Output of a DFT surrogate for known or invented materials (not first-principles results):

ML-r²SCAN predicts that Ga$_5$Mn$_3$Sr$_4$ in P6$_3$/mmc has a Drude plasma frequency of 2.2 eV.
ML-r²SCAN gives ordered Ca$_3$Ga$_{0.5}$Al$_{0.5}$ in I4/mmm a Drude plasma frequency of 3.8 eV.
ML-r2SCAN, from the Fermi surface gives Sn$_2$Ga$_2$CaGe$_3$ in I4/mmm a ⟨ω$_p$⟩ of 5.2 eV.
ML-r²SCAN predicts that Sn$_5$Zn$_3$Sr$_2$ in Ibam has a Drude plasma frequency of 4.6 eV.
ML-r2SCAN, from the Fermi surface predicts that Au$_2$MgSr in R$\bar{3}$m has a ⟨ω$_p$⟩ of 5.6 eV.
ML-r²SCAN predicts that Hf4Ag5Sn6Rh25 in P-4m2 has a Drude plasma frequency of 3.0 eV.
ML-r²SCAN gives In$_3$ZnCa$_4$ in P4/mmm a Drude plasma frequency of 5.5 eV.
ML-r2SCAN+rVV10 gives Fe3SiTe11Au4 in C2/m a Drude plasma frequency of 1.6 eV.
ML-r²SCAN predicts that HfTaW4 in F-43m has a Drude plasma frequency of 4.9 eV.
ML-r²SCAN predicts that Co$_8$MnZn$_3$ in R3m has a Drude plasma frequency of 5.6 eV.
ML-r²SCAN gives Y$_2$Zr$_5$SbPd$_{11}$ in I4/mmm a Drude plasma frequency of 3.1 eV.
ML-r²SCAN predicts that Ni3Ag in Pmmn has a Drude plasma frequency of 5.4 eV.